Approximate values: calculated results with some random noise added.

What does approximate r²SCAN give for the minimum computed energy of the pair at 5.45 Å relative to the pair at its shortest separation (total charge -2) of Sn at a substitutional site adjacent to Zn at a substitutional site in diamond cubic elemental silicon (Fd-3m, No. 227)? about -0.12 eV.
The table lists the approximate r²SCAN minimum computed energy of the pair at 4.16 Å relative to the pair at its shortest separation (total charge +3) for a Zr-on-Sc substitution adjacent to an O-site vacancy in cubic scandium(III) oxide as about -0.3 eV.
If approximate r²SCAN is used for a Ge-on-Ga substitution adjacent to a Zr-on-Ga substitution in monoclinic gallia, the resulting minimum computed energy of the pair at 4.47 Å relative to the pair at its shortest separation (total charge +2) is -0.1 eV.
The predicted minimum computed energy of the pair at 4.21 Å relative to the pair at its shortest separation (total charge 0) for a Na-on-Mg substitution adjacent to a Sc-on-Mg substitution in rock-salt magnesia, using approximate r²SCAN, is -0.17 eV.
Q: What is the approximate r²SCAN minimum computed energy of the pair at 4.54 Å relative to the pair at its shortest separation (total charge 0) for a Ta-on-Hf substitution adjacent to an Y-on-Hf substitution in monoclinic hafnium dioxide? A: 0.39 eV.
The predicted minimum computed energy of the pair at 4.4 Å relative to the pair at its shortest separation (total charge -2) for a Mg-on-Si substitution adjacent to Si on the C site in 4H-carborundum, using approximate r²SCAN, is about -0.4 eV.
Q: What is the approximate r²SCAN minimum computed energy of the pair at 4.45 Å relative to the pair at its shortest separation (total charge 0) for a F-on-O substitution adjacent to an Y-on-Hf substitution in hafnium zirconate (HfZrO4) (Pc, No. 7, atomically ordered alloy)? A: about 0.21 eV.
The approximate r²SCAN value of the minimum computed energy of the pair at 4.34 Å relative to the pair at its shortest separation (total charge +4) for F on O's site next to Mo on In's site in bixbyite In2O3 (Ia-3) is about -0.06 eV.
